Estimated by a model fitted to DFT

At the estimated HSE06 level, interstitial Cr next to interstitial H in 4H-SiC (P63mc) (remark: shallow levels aren't counted) shows a (+/2+) double donor level below the conduction band of 2.59 eV. At the surrogate HSE06 level, Cl_Ge–F_i in diamond-cubic Ge shows an association energy for Cl_Ge••• + F_i′ → (Cl_Ge-F_i)•• (isolated defects minus complex) of 1.73 eV. At the ML-predicted r2SCAN level, Pt_i diffusion in tetragonal SnO (singly positive) shows a migration barrier of 0.77 eV. According to ML-predicted HSE06, Mo_In–Te_P in zinc blende InP has an association energy for EF at the VBM (isolated defects minus complex) of -0.81 eV. At the ML-predicted HSE06 level, C on O's site next to P on Hf's site in HfO2 (Pca21) (remark: shallow levels aren't counted) shows a (5−/3−) transition level above the valence band of 5.58 eV. According to ML-predicted HSE06, Pt_Si–Zn_Si in zinc blende Si0.5Ge0.5 (atomically ordered alloy) has an association energy for Pt_Si× + Zn_Si′′ → (Pt_Si-Zn_Si)′′ (isolated defects minus complex) of 0.13 eV. According to surrogate HSE06, Fe_Al–Sb_Al in wurtzite AlN has an association energy for EF at midgap (isolated defects minus complex) of 0.67 eV. At the surrogate HSE06 level, Cu migration by the interstitial mechanism in AlAs (F-43m) (zinc-blende, charge 0) shows a migration barrier of 0.4 eV. According to estimated r2SCAN, vacancy-mediated As diffusion on the O sublattice in zircon-type HfSiO4 (singly positive) has a migration barrier of 2.67 eV. According to estimated r2SCAN, vacancy-mediated Sr diffusion on the Pt sublattice in fcc Pt has a migration barrier of 2.05 eV. At the ML-predicted HSE06 level, Re on Al's site next to Zn on Al's site in alpha-Al2O3 (R-3c) (remark: shallow levels aren't counted) shows a (0/+) donor level above the valence band of 3.38 eV. At the ML-estimated HSE06 level, N on Se's site next to S on Se's site in zinc-blende ZnSe (F-43m) shows an association energy for N_Se′ + S_Se× → (N_Se-S_Se)′ (isolated defects minus complex) of 0.09 eV. At the estimated HSE06 level, La_Si–Mg_Si in beta-Si3N4 (P63/m) (remark: shallow levels aren't counted) shows a (0/+) donor level above the valence band of 0.55 eV. At the ML-HSE06 level, Na_Hf–Na_Zr in ordered Hf0.5Zr0.5O2 (Pc) (atomically ordered alloy) shows an association energy for Na_Hf× + Na_Zr× → (Na_Hf-Na_Zr)× (isolated defects minus complex) of 1.33 eV. At the ML-HSE06 level, Ge_Zr–Li_Zr in monoclinic ZrO2 shows an association energy for Ge_Zr× + Li_Zr′ → (Ge_Zr-Li_Zr)′ (isolated defects minus complex) of 0.78 eV. At the ML-HSE06 level, As_O–C_O in β-Ga2O3 (remark: shallow levels aren't counted) shows a (+/3+) transition level above the valence band of 2.34 eV. At the surrogate HSE06 level, Cu on Ti's site next to Y on Ti's site in rutile TiO2 (P42/mnm) (remark: shallow levels aren't counted) shows a (3−/2−) triple acceptor level above the valence band of 1.37 eV. According to estimated HSE06, La_Ga–O_i in Ga1 In1 O4 Zn1 (P2/m) (atomically ordered alloy) has an association energy for neutral pair from neutral constituents (isolated defects minus complex) of 0.27 eV. At the ML-estimated HSE06 level, Na_i–Si_i in c-Si (remark: shallow levels aren't counted) shows a (0/+) donor level below the conduction band of 0.5 eV. At the ML-predicted HSE06 level, Al_Ga–H_i in zinc blende GaP shows an association energy for Al_Ga× + H_i• → (Al_Ga-H_i)• (isolated defects minus complex) of 0.11 eV. At the estimated HSE06 level, C_O–Ti_Ge in tetragonal GeO2 (remark: shallow levels aren't counted) shows a (−/0) acceptor level above the valence band of 2.39 eV. According to ML-estimated HSE06, Te on O's site next to Y on Si's site in α-quartz SiO2 (P3221) (remark: shallow levels aren't counted) has a (+/2+) double donor level above the valence band of 1.43 eV. At the ML-r2SCAN level, vacancy-mediated Ti diffusion on the Zn sublattice in wurtzite ZnO (net charge 0) shows a migration barrier of 1.46 eV. According to ML-estimated HSE06, Mg_In–Li_i in bixbyite In2O3 has an association energy for Mg_In× + Li_i• → (Mg_In-Li_i)• (isolated defects minus complex) of 0.25 eV.